Estimates for ideal, clean interfaces

With ML-r2SCAN+rVV10, we obtain for F-43m NiMnSb(111) on P42/mnm ZnF2(110) (remark: this method failed a lab check: work of separation) an ideal work of separation of 1.5 J/m^2.
With ML-r2SCAN+rVV10, we obtain for P63/m AcCl3(10-10) on R-3m RbLaSe2(0001) an ideal work of separation of 0.2 J/m^2.
With ML-r2SCAN+rVV10, we obtain for a cubic vanadium(100)/cubic diiridium phosphide (110) junction an ideal work of separation of 5 J/m^2.
Calculations on a cubic NdCd(110)/orthorhombic calcium bromide (110) junction with ML-r2SCAN+rVV10 (remark: this method failed a lab check: work of separation) yield an ideal work of separation of 0.5 J/m^2.
Calculations on a Pt₃Sn(111) coating on calcium tungstate (112) with ML-r2SCAN+rVV10 (remark: this method failed a lab check: a work of adhesion's change between two substrates) yield an ideal work of separation of 0.7 J/m^2.
With ML-r2SCAN+rVV10, we obtain for P-4m2 InGaP2(112) [zincblende (110)] on Pm-3m Ca3BiN(110) an ideal work of separation of 0.9 J/m^2.
With ML-r2SCAN+rVV10, we obtain for a cubic dysprosium dihydride (111)/monoclinic lutetium niobate (110) junction (remark: this method failed a lab check: work of separation) an ideal work of separation of 1.2 J/m^2.
With ML-r2SCAN+rVV10, we obtain for C2/m Nb2Se(100) on Fm-3m Rh(100) an ideal work of separation of 3.7 J/m^2.